Output of a DFT surrogate for possibly hypothetical materials (not simulated directly):

* NiAl$_{2}$Sn$_{2}$P$_{5}$ in C2: ML-DFT-HSE06 predicted direct band gap 0.97 eV
* GePb2PuBr8 in P2/m: ML-r²SCAN+rVV10 predicted direct band gap 0.58 eV
* CsTmSiS4 in P212121: ML-DFT-HSE06 (remark: 4f levels left out) predicted direct band gap 4.02 eV
* HfV2O7 in P21/c: ML-DFT-HSE06 predicted direct band gap 4.29 eV
* BiMg$_{2}$O$_{2}$(NO$_{4}$) in Cmcm: ML-DFT-r2SCAN predicted direct band gap 3.59 eV
* Ba5(PO4)2(SO4)S in Pm: ML-DFT-HSE06 predicted direct band gap 4.31 eV
* CaNiH3AlP2O10 in C2/c: ML-r²SCAN+U predicted direct band gap 4.76 eV
* HgMgGeS$_{4}$ in P-1: ML-DFT-r2SCAN predicted direct band gap 2.05 eV
* Cs$_{3}$RbBr$_{4}$ in P-42$_{1}$m: ML-DFT-HSE06 predicted direct band gap 5.46 eV
* Ac2TiSnO6 in P21/m: ML-DFT-HSE06 predicted direct band gap 2.59 eV
* Na$_{6}$Ge$_{2}$O$_{7}$ in P-1: ML-DFT-HSE06 predicted direct band gap 4.64 eV
* CsRb$_{3}$InHf$_{2}$ZrTaO$_{12}$ in P3m1: ML-DFT-PBEsol predicted direct band gap 3.24 eV
* HgMo2Se2S2 in P63/mmc: ML-DFT-HSE06 predicted direct band gap 1.28 eV
* Rb$_{2}$InTaSe$_{4}$ in Fddd: ML-DFT-r2SCAN predicted direct band gap 2.16 eV
* InLi$_{2}$AsS$_{4}$ in I-42m: ML-GW (G0W0@r²SCAN) predicted direct band gap 3.01 eV
* SrLi$_{2}$Te$_{2}$ in Pnma: ML-DFT-r2SCAN predicted direct band gap 2.55 eV